Properties predicted by machine learning for known or invented materials:

[ML-HSE06 + spin-orbit coupling] Zn0.25Mg0.75Se/AlAs0.3125Sb0.6875 interface on InP(001): estimated energy gap of AlAs0.3125Sb0.6875 = 1.36 eV
[ML-HSE06 + spin-orbit coupling] In0.1875Al0.125Ga0.6875As0.9375P0.0625/In0.0625Al0.9375As0.0625P0.9375 on GaAs(001): estimated energy gap of In0.0625Al0.9375As0.0625P0.9375 = 1.90 eV
[ML-HSE06 + spin-orbit coupling] MgSe0.375Te0.625/CdS0.1875Te0.8125 interface on CdTe(001): estimated energy gap of CdS0.1875Te0.8125 = 1.10 eV
[ML-HSE06 + spin-orbit coupling] In0.125Al0.875Sb/InAs interface on InAs(110): estimated energy gap of InAs = 0.292 eV